Machine-learning estimates, not calculations

ML-estimated HSE06 run on o-HfO2 (Pca21), nearest-neighbour pair of substitutional Sr on the Hf site and substitutional Nb on the Hf site (remark: shallow levels aren't counted) finished: transition level above valence band (-3/-4) = 5.81 eV
ML-estimated HSE06 run on α-CaF2, nearest-neighbor pair of interstitial cobalt and substitutional aluminum on the calcium sublattice (remark: shallow levels aren't counted) finished: (-1/-2) level measured from the valence band maximum = 9.1 eV